Surrogate-model predictions for real and hypothetical materials (not first-principles results).

We ran ML-r2SCAN on the (10$\bar{1}$) surface plane of lutetium tungsten selenide (Lu$_2$WSe$_6$) (P2/c) (from the bulk band edges) and found that its E$_{vac}$ − E$_{VBM}$ is 5.70 eV.
When substitutional H on the O site in copper aluminum dioxide (CuAlO$_2$) (R$\bar{3}$m) is calculated with ML-HSE06 (remark: further charges may be stable), the ε(+/0) − E$_v$ is 0.69 eV.
When AgMg2InTe4 (Pc) is calculated with ML-r2SCAN, the electronic contribution to the dielectric constant from r2SCAN is 6.57.
We ran ML-r2SCAN with HSE06 band edges on a NbO/N-terminated diamond (100) Schottky junction (remark: this method failed a lab check) and found that its φ$_{Bn}$ is 3.61 eV.